| Compound | Theory | Remark | Modulus of elasticity [GPa] |
|---|---|---|---|
| amorphous Zn52Sn44Ga4 oxide | ML-r²SCAN+rVV10 | a learned potential made the glass | 115 |
| amorphous Sb6Se89O5 | ML-r²SCAN+rVV10 | a learned potential made the glass | 13.1 |
| a-Zr0.94Si0.06O2 | ML-r²SCAN+rVV10 | a learned potential made the glass | 137 |
| amorphous zirconium niobium lanthanum oxynitride (Nb/(Zr+Nb+La) = 0.14, La/(Zr+Nb+La) = 0.09, N/(N+O) = 0.32) | ML-r²SCAN+rVV10 | a learned potential made the glass | 138 |
| amorphous Si39Se44Te17 | ML-r²SCAN+rVV10 | a learned potential made the glass | 17.4 |
| Sc0.56Zr0.31Ir0.13 metallic glass | ML-r2SCAN | a learned potential made the glass; the modulus is about 15% above a fully relaxed glass's | 63 |
| a-Ge0.22As0.66Te0.12 | ML-r²SCAN+rVV10 | a learned potential made the glass | 33.2 |
| amorphous Si91As9 oxide | ML-r²SCAN+rVV10 | a learned potential made the glass | 64 |
| amorphous tantalum aluminum oxynitride (Al/(Ta+Al) = 0.31, N/(N+O) = 0.18) | ML-r²SCAN+rVV10 | a learned potential made the glass | 122 |
| a-Ca0.3Al0.29Si0.41 | ML-r2SCAN | a learned potential made the glass; the modulus is about 15% above a fully relaxed glass's | 66 |
| a-Nb0.8La0.2O2.3 | ML-r²SCAN+rVV10 | a learned potential made the glass | 70 |
| amorphous Hf57Ta20Zr14La9 oxide | ML-r²SCAN+rVV10 | a learned potential made the glass | 129 |
| a-Ti0.84Nb0.16O2.08 | ML-r²SCAN+rVV10 | a learned potential made the glass | 115 |
| Fe0.62B0.12P0.26 metallic glass | ML-r2SCAN | a learned potential made the glass; the modulus is about 15% above a fully relaxed glass's | 160 |
| amorphous La27Bi26Ta25Sc22 oxide | ML-r²SCAN+rVV10 | a learned potential made the glass | 80 |
| amorphous La74Hf16Nb10 oxide | ML-r²SCAN+rVV10 | a learned potential made the glass | 87 |
| amorphous Mo45Hf35Si20 oxynitride with 30% N | ML-r²SCAN+rVV10 | a learned potential made the glass | 123 |
| amorphous N42Nb34Si18W6 oxide | ML-r²SCAN+rVV10 | a learned potential made the glass | 52.6 |
| amorphous lanthanum magnesium boron oxynitride (Mg/(La+Mg+B) = 0.22, B/(La+Mg+B) = 0.12, N/(N+O) = 0.25) | ML-r²SCAN+rVV10 | a learned potential made the glass | 77 |
| a-Al0.88Pb0.12O1.44 | ML-r²SCAN+rVV10 | a learned potential made the glass | 123 |
| amorphous 50.4Al₂O₃-27.1BaO-16.5CaO-6SrO (mol%) | ML-r²SCAN+rVV10 | a learned potential made the glass | 85 |
| amorphous Bi61Nb16W13Ti10 oxide | ML-r²SCAN+rVV10 | a learned potential made the glass | 52.6 |
| a-In0.6Mg0.4O1.3 | ML-r²SCAN+rVV10 | a learned potential made the glass | 115 |
| a-Zr0.71Nb0.29O2.145 | ML-r²SCAN+rVV10 | a learned potential made the glass | 122 |
| amorphous Ti74Ir16Zr10 oxynitride with 37% N | ML-r²SCAN+rVV10 | a learned potential made the glass | 150 |
| a-Sn0.53As0.26Te0.21 | ML-r²SCAN+rVV10 | a learned potential made the glass | 36.3 |
| amorphous Ni85La15 oxide | ML-r²SCAN+rVV10 | a learned potential made the glass | 93 |
| a-Ge0.02Si0.22Te0.61S0.15 | ML-r²SCAN+rVV10 | a learned potential made the glass | 15.6 |
| a-In0.21Ge0.12Se0.67 | ML-r²SCAN+rVV10 | a learned potential made the glass | 23.5 |
| amorphous Co64Ti20Mg16 oxide | ML-r²SCAN+rVV10 | a learned potential made the glass | 112 |
| a-La0.51Ti0.42Ge0.07O1.745 | ML-r²SCAN+rVV10 | a learned potential made the glass | 91 |
| amorphous Si64Al36 oxynitride with 7% N | ML-r²SCAN+rVV10 | a learned potential made the glass | 94 |